These calculated values have been blurred a little, so none is exact.

The approximate r2SCAN functional places the (2-/0) transition level above the valence band for the Si–Zr complex (Si_Al–Zr_Al) in α-aluminum oxide at 6.6 eV.
The (-/0) acceptor level above the valence band that approximate PBE0 assigns to Ga on Si's site next to Hf on Si's site in α-quartz SiO2 (P3221) (remark: Ga_Si–Hf_Si(0) has rearranged away from the named sites; Ga_Si–Hf_Si(-1) is lower with its parts further apart) is 2.0 eV.
If approximate PBE0 is used for the Li–Sc complex (Li_Al–Sc_Al) in 2H-aluminum nitride, the resulting (2-/-) double acceptor level above the valence band is 1.9 eV.
With approximate r2SCAN, the (0/+) donor level above the valence band for P on Si's site next to a vacancy of O in ZrSiO4 (I41/amd) is about 4.7 eV.
The approximate PBE0 data give the (-/+) transition level above the valence band for S on O's site next to interstitial Li in α-quartz SiO2 (P3221) (remark: S_O–Li_i(+1) is lower with its parts further apart; the host may rearrange around S_O–Li_i(-1)) as 6.55 eV.
Approximate r2SCAN predicts the (0/+) donor level above the valence band for the Si–vacancy complex (Si_Al–V_La) in rhombohedral perovskite LAO (remark: the host may rearrange around Si_Al–v_La(+1); the host may rearrange around Si_Al–v_La(0)) to be -0.50 eV.
The approximate PBE0 number for the (5+/6+) transition level above the valence band of the F–N complex (F_O–N_O) in monoclinic zirconium dioxide (remark: F_O–N_O(+6) may not be converged; F_O–N_O(+5) may not be converged) is 1.2 eV.
The (-/0) acceptor level above the valence band that approximate PBE0 assigns to the Ca–vacancy complex (Ca_Ga–V_Ga) in monoclinic gallium(III) oxide (remark: Ca_Ga–v_Ga(0) can rearrange into a lower defect; Ca_Ga–v_Ga can rearrange into a lower defect) is 2.11 eV.
We report the approximate r2SCAN (3+/5+) transition level above the valence band for the S–Ti complex (S_O–Ti_Ga) in beta-gallium(III) oxide (remark: S_O–Ti_Ga(+5) may not be converged) as about -0.27 eV.
[approximate HSE06] The (2-/-) double acceptor level above the valence band for the Li–Li complex (Li_Al–Li_Al) in wurtzite aluminum nitride (#186) (remark: Li_Al–Li_Al can rearrange into a lower defect) is about 0.94 eV.
The table lists the approximate PBE0 (0/+) donor level above the valence band for the Al–C complex (Al_Si–C_Si) in beta-silicon nitride (#176) (remark: the host may rearrange around Al_Si–C_Si(+1)) as 0.11 eV.
Our approximate r2SCAN estimate of the (-/+) transition level above the valence band for the F–Mg complex (F_O–Mg_Hf) in HZO (#7, compositionally ordered alloy) (remark: the host may rearrange around F_O–Mg_Hf(+1)) is 0.33 eV.
The approximate r2SCAN result for the (-/0) acceptor level above the valence band of the Y–vacancy complex (Y_Al–V_O) in α-aluminum oxide (#167) is 6.1 eV.
In approximate PBE0, the (3-/-) transition level above the valence band associated with the F–vacancy complex (F_O–V_O) in C-type scandia is 6.1 eV.
Note on the C–Mg complex (C_Al–Mg_Al) in α-aluminum oxide (#167) (remark: C_Al–Mg_Al(-4) has rearranged away from the named sites; the host may rearrange around C_Al–Mg_Al(-4); C_Al–Mg_Al(-4) may not be converged): (4-/2-) transition level above the valence band with approximate r2SCAN is about 5.79 eV.
The (-/0) acceptor level above the valence band obtained with approximate r2SCAN for a Se vacancy (V_Se) in 2H-tungsten diselenide is 1.58 eV.
